Output of a DFT surrogate for materials that may not exist:

glassy SiAsS (atomic ratio Si:As:S = 31:29:40) was studied in ML-r2SCAN+rVV10 (remark: a learned potential made the glass), where its Young's modulus equals 21 GPa.

Within ML-r²SCAN, a-SiO₂/(Ho,Ba)O_x/a-HfO₂ (Ho:Ba = 75:25 in the interlayer) (remark: a learned potential made the glass; this method failed a lab check; the HfO2 is largely crystalline) is found to have a ΔV_th of -0.66 V.

Within an ML model of the study of adsorption in HSE06 (starting from r2SCAN's structures), a (311̄) slab of Hf₂Ta₂C₃ in C2/m is found to have an E_ads(H) from HSE06 of -1.0 eV.

Within ML-r²SCAN, iridium in ruthenium at 550 K is found to have a ΔG_seg at grain boundaries of -0.2 eV.